# Values estimated by a neural network

ML-r2SCAN meta-GGA run on Na₃Ca₂SbO₆ [Fddd], neutral V_{O}, under oxygen-rich conditions finished: formation energy E_f = 4.6 eV
ML-r2SCAN meta-GGA run on Sr₂CeSnO₆ [P2₁/c], neutral V_{O}, under oxygen-rich conditions finished: formation energy E_f = 4.6 eV
ML-r2SCAN+rVV10 run on SrTe [Pmmn], neutral Te vacancy, Te-rich finished: formation energy E_f = 4.5 eV
ML-r2SCAN meta-GGA run on Mg₃Ga₂N₄ [C2/c], neutral V_{Mg}, under magnesium-rich conditions finished: formation energy E_f = 4.7 eV
ML-r2SCAN meta-GGA run on Ba₃Ga₃NbGe₂O₁₄ [P1], neutral V_{Nb}, under niobium-rich conditions finished: formation energy E_f = 14.9 eV
ML-r2SCAN meta-GGA run on Zr₆SeS₅ [C2/m], neutral V_{S}, under sulfur-rich conditions finished: formation energy E_f = 3.6 eV
ML-r2SCAN meta-GGA run on Tb₂MgGe₂ [P4/mbm], neutral V_{Ge}, under germanium-rich conditions finished: formation energy E_f = 2.7 eV
ML-r2SCAN meta-GGA run on InSb3O6 [P21], neutral O vacancy, O-rich finished: formation energy E_f = 3.3 eV
ML-r2SCAN meta-GGA run on Zn₄AlCoO₇ [P6₃/mmc], neutral V_{Co}, under cobalt-rich conditions finished: formation energy E_f = 5.7 eV
ML-r2SCAN meta-GGA run on PtNa2CuAgAuTi2 [P-1], neutral Ag vacancy, Ag-rich finished: formation energy E_f = 0.9 eV
ML-r2SCAN+rVV10 run on SiBi₂OsSeS₆ [Pmn2₁], neutral V_{Si}, under silicon-rich conditions finished: formation energy E_f = 3.5 eV
ML-r2SCAN+rVV10 run on K2Dy4Cu4S9 [C2/m], neutral S vacancy, S-rich finished: formation energy E_f = 3.8 eV
ML-r2SCAN meta-GGA run on SrMg₂Al₄RhAu [Cm], neutral V_{Mg}, under magnesium-rich conditions finished: formation energy E_f = 1.5 eV
ML-r2SCAN meta-GGA run on CuMg₂InS₄ [Cm], neutral V_{Cu}, under copper-rich conditions finished: formation energy E_f = 0.5 eV
ML-r2SCAN+rVV10 run on Li₂GaAlS₄ [I4̄], neutral V_{Li}, under lithium-rich conditions finished: formation energy E_f = 4.1 eV
ML-r2SCAN meta-GGA run on Y₆Au₂Se₃S [C2/m], neutral V_{Y}, under yttrium-rich conditions finished: formation energy E_f = 2.2 eV